Surrogate-model predictions

## c-Si, pair made of vanadium in an interstitial position and substitutional sulfur
estimated HSE06 results
binding energy (positive if they attract) (S_Si(0) + vanadium_i(0) → S_Si–vanadium_i(0)): 1.65 eV

## wurtzite AlN (P63mc), Na on Al's site next to Ti on Al's site
ML-predicted HSE06 results
binding energy (positive if they attract) (Fermi level at the conduction band's bottom): -0.43 eV

## monoclinic HfO$_{2}$ (P2$_{1}$/c), sodium-titanium pair (Na$_\text{i}$–Ti$_\text{Hf}$)
ML-estimated HSE06 results
binding energy (positive if they attract) (Ti_Hf(-2) + Na_i(+1) → Ti_Hf–Na_i(-1)): 1.12 eV

## beta-Ga$_{2}$O$_{3}$ (C2/m), lithium-tungsten pair (Li$_\text{i}$–W$_\text{Ga}$)
surrogate HSE06 results
binding energy (positive if they attract) (W_Ga(0) + Li_i(+1) → W_Ga–Li_i(+1)): 0.07 eV

## theta-Al$_{2}$O$_{3}$, vacancy-phosphorus pair (V$_\text{O}$–P$_\text{O}$)
ML-HSE06 results
binding energy (positive if they attract) (Fermi level at the valence band's top): -2.52 eV

## 3C-SiC (F-43m), interstitial Cu next to interstitial vanadium (V, which isn't a vacancy)
surrogate HSE06 results
binding energy (positive if they attract) (Cu_i(+1) + vanadium_i(+3) → Cu_i–vanadium_i(+4)): -0.87 eV

## HfZrO4 (Pc), Re on Hf's site next to interstitial Cr, an ordered alloy
ML-estimated HSE06 results
binding energy (positive if they attract) (Re_Hf(-2) + Cr_i(-1) → Re_Hf–Cr_i(-3)): 1.17 eV

## wurtzite GaN (P63mc), As on N's site next to Y on Ga's site
ML-HSE06 results
binding energy (positive if they attract) (As_N(0) + Y_Ga(0) → As_N–Y_Ga(0)): -0.37 eV

## wurtzite ZnO (P6$_{3}$mc), vacancy-selenium pair (V$_\text{O}$–Se$_\text{O}$)
estimated HSE06 results
binding energy (positive if they attract) (between neutral defects): 0.29 eV

## InGaZnO$_{4}$ (P2/m), yttrium-tungsten pair (Y$_\text{Ga}$–W$_\text{In}$), chemically ordered alloy
ML-HSE06 results
binding energy (positive if they attract) (Fermi level at the valence band's top): 0.08 eV

## zinc blende Si$_{0.5}$Ge$_{0.5}$, nitrogen-gallium pair (N$_\text{Si}$–Ga$_\text{Si}$), chemically ordered alloy
ML-predicted HSE06 results
binding energy (positive if they attract) (Ga_Si(-1) + N_Si(0) → Ga_Si–N_Si(-1)): 0.16 eV

## monoclinic ZrO$_{2}$ (P2$_{1}$/c), tantalum-gallium pair (Ta$_\text{Zr}$–Ga$_\text{O}$)
ML-HSE06 results
binding energy (positive if they attract) (Fermi level at the host's own trapped hole's level): -0.66 eV

## ZB GaAs, chromium-phosphorus pair (Cr$_\text{i}$–P$_\text{As}$)
estimated HSE06 results
binding energy (positive if they attract) (P_As(0) + Cr_i(0) → P_As–Cr_i(0)): 0.2 eV